Rough figures, taken from calculations and perturbed at random

Compound & Space group & System & Method & Remark & Result \\
\hline
Si & - & substitutional Ga impurity next to a Co interstitial & approximate HSE06 hybrid DFT & - & binding energy of the complex ((Ga(Si)-Co(i))^{0} formed from Ga(Si)^{-} + Co(i)^{+}, positive means attraction) 0.57 eV \\
3C-SiC & F-43m, No. 216 & B atom occupying a Si lattice site next to a C antisite on the Si site & approximate HSE06 hybrid DFT & - & binding energy of the complex ((B(Si)-C(Si))^{+} formed from B(Si)^{+} + C(Si)^{0}, positive means attraction) 0.99 eV \\
GaN & - & Mn atom occupying a Ga lattice site next to the N self-interstitial & approximate HSE06 hybrid DFT & - & binding energy of the complex ((Mn(Ga)-N(i))^{0} formed from Mn(Ga)^{-} + N(i)^{+}, positive means attraction) 1.68 eV \\
beta-Si3N4 & P63/m & B on Si's site next to Hf on Si's site & approximate HSE06 hybrid DFT & - & binding energy of the complex (EF at the VBM, positive means attraction) 0.57 eV \\
2H-MoS2 & - & Cl atom occupying a S lattice site next to an O atom occupying a S lattice site & approximate HSE06 hybrid DFT & - & (+/0) defect level above the top of the valence band 0.44 eV \\
cassiterite (SnO2) & - & In atom occupying a Sn lattice site next to a Nb atom occupying a Sn lattice site & approximate HSE06 hybrid DFT & - & binding energy of the complex ((In(Sn)-Nb(Sn))^{+} formed from In(Sn)^{0} + Nb(Sn)^{+}, positive means attraction) 0.8 eV \\
polar orthorhombic HfO2 & Pca2_1, No. 29 & C atom occupying an O lattice site next to a F atom occupying an O lattice site & approximate HSE06 hybrid DFT & - & binding energy of the complex ((C(O)-F(O))^{-} formed from C(O)^{2-} + F(O)^{+}, positive means attraction) 0.5 eV \\
ordered Hf0.5Zr0.5O2 & Pc, No. 7 & N atom occupying an O lattice site next to a W atom occupying a Hf lattice site, alloy with ordered site occupancy & approximate HSE06 hybrid DFT & a level of N_O–W_Hf may be missing & binding energy of the complex (neutral pair from neutral constituents, positive means attraction) 2.13 eV \\
rhombohedral perovskite LaAlO3 & - & Sr atom occupying a La lattice site next to a Sr atom occupying a La lattice site & approximate HSE06 hybrid DFT & the host may rearrange around Sr_La–Sr_La(+1) & binding energy of the complex ((Sr(La)-Sr(La))^{+} formed from Sr(La)^{0} + Sr(La)^{+}, positive means attraction) 0 eV \\
InGaAs2 & P-4m2 & Pt migration by the interstitial mechanism, ordered zinc-blende, charge 0 & approximate r2SCAN meta-GGA & - & energy barrier for three-dimensional migration 0.69 eV \\
ZnO & - & Mg atom occupying a Zn lattice site next to a Sn atom occupying a Zn lattice site & approximate HSE06 hybrid DFT & - & binding energy of the complex (EF at midgap, positive means attraction) -0.14 eV \\
C & Fd-3m, No. 227 & substitutional B impurity next to a substitutional Sn impurity & approximate HSE06 hybrid DFT & - & binding energy of the complex (EF at the CBM, positive means attraction) -1.01 eV \\
beta-Ga2O3 & C2/m, No. 12 & F atom occupying an O lattice site next to a Ti atom occupying a Ga lattice site & approximate HSE06 hybrid DFT & - & binding energy of the complex ((F(O)-Ti(Ga))^{+} formed from F(O)^{+} + Ti(Ga)^{0}, positive means attraction) 0.08 eV \\
tetragonal GeO2 & - & F atom occupying an O lattice site next to a Ga atom occupying a Ge lattice site & approximate HSE06 hybrid DFT & - & binding energy of the complex (EF at the CBM, positive means attraction) 0.54 eV \\
h-BN & P63/mmc & Al on B's site next to a vacancy of B & approximate HSE06 hybrid DFT & v_B can rearrange into a lower defect & binding energy of the complex ((Al(B)-V(B))^{-} formed from Al(B)^{0} + V(B)^{-}, positive means attraction) 1.73 eV \\
low quartz (SiO2) & - & Al atom occupying a Si lattice site next to a F interstitial & approximate HSE06 hybrid DFT & Al_Si–F_i(0) can rearrange into a lower defect; Al_Si–F_i can rearrange into a lower defect; F_i can rearrange into a lower defect & binding energy of the complex (neutral pair from neutral constituents, positive means attraction) 1.69 eV \\
CaF2 & Fm-3m, No. 225 & N interstitial migration, fluorite-type, singly positive, unpaired electrons: 2 & approximate r2SCAN meta-GGA & - & energy barrier for three-dimensional migration 0.97 eV \\
zinc-blende GaAs & F-43m & C on As's site next to Zn on Ga's site & approximate HSE06 hybrid DFT & - & binding energy of the complex ((C(As)-Zn(Ga))^{2-} formed from C(As)^{-} + Zn(Ga)^{-}, positive means attraction) -0.42 eV \\
tetragonal SrTiO3 & - & Na atom occupying a Sr lattice site next to a Nb atom occupying a Ti lattice site & approximate HSE06 hybrid DFT & sensitive to the host's soft mode; the perfect host can distort, which the reference lacks & binding energy of the complex (EF at the CBM, positive means attraction) 0.04 eV \\
sapphire (Al2O3) & - & Cl atom occupying an O lattice site next to an Al vacancy & approximate HSE06 hybrid DFT & Cl_O–v_Al(+2) can rearrange into a lower defect; Cl_O–v_Al can rearrange into a lower defect; the host may rearrange around v_Al(+1); v_Al can rearrange into a lower defect & binding energy of the complex ((Cl(O)-V(Al))^{2+} formed from Cl(O)^{+} + V(Al)^{+}, positive means attraction) 2.89 eV \\
HfSiO4 & I4_1/amd, No. 141 & hafnium–oxygen divacancy & approximate HSE06 hybrid DFT & - & (0/2−) defect level above the top of the valence band 1.8 eV \\
AlN & - & B atom occupying an Al lattice site next to an Al vacancy & approximate HSE06 hybrid DFT & B_Al–v_Al can rearrange into a lower defect & (+/0) defect level above the top of the valence band 1.43 eV \\
zinc-blende Si0.5Ge0.5 & - & P atom occupying a Ge lattice site next to a Si vacancy, alloy with ordered site occupancy & approximate HSE06 hybrid DFT & - & binding energy of the complex (neutral pair from neutral constituents, positive means attraction) 1.75 eV \\
bixbyite In2O3 & - & Al atom occupying an In lattice site next to a Ge atom occupying an In lattice site & approximate HSE06 hybrid DFT & - & binding energy of the complex (EF at the CBM, positive means attraction) -0.36 eV \\
BeO & P63mc & B migration by the interstitial mechanism, wurtzite, charge -1 & approximate r2SCAN meta-GGA & - & Em in the (0 0 1) plane 1.41 eV \\
TaC & Fm-3m, No. 225 & B interstitial migration, rock-salt & approximate r2SCAN meta-GGA & - & energy barrier for three-dimensional migration 1.07 eV \\
ZrSiO4 & I41/amd & Al on Si's site next to La on Zr's site & approximate HSE06 hybrid DFT & the host may rearrange around Al_Si–La_Zr(+1) & binding energy of the complex ((Al(Si)-La(Zr))^{+} formed from Al(Si)^{+} + La(Zr)^{0}, positive means attraction) 0.55 eV \\
anatase TiO2 & I4_1/amd, No. 141 & Nb atom occupying a Ti lattice site next to a H interstitial & approximate HSE06 hybrid DFT & - & binding energy of the complex (EF at midgap, positive means attraction) -0.46 eV \\
ZnS & F-43m, No. 216 & Al interstitial migration, zinc-blende, singly positive & approximate HSE06 hybrid DFT & - & energy barrier for three-dimensional migration 0.83 eV \\
InGaZnO4 & P2/m & Si on Ga's site next to a vacancy of Zn, an ordered alloy & approximate HSE06 hybrid DFT & the host may rearrange around v_Zn(0) & binding energy of the complex (neutral pair from neutral constituents, positive means attraction) 2.24 eV \\
CdTe & - & tellurium divacancy & approximate HSE06 hybrid DFT & - & binding energy of the complex (EF at midgap, positive means attraction) -0.31 eV \\
m-ZrO2 & - & C atom occupying an O lattice site next to a Ta atom occupying a Zr lattice site & approximate HSE06 hybrid DFT & - & binding energy of the complex ((C(O)-Ta(Zr))^{-} formed from C(O)^{2-} + Ta(Zr)^{+}, positive means attraction) 1.14 eV \\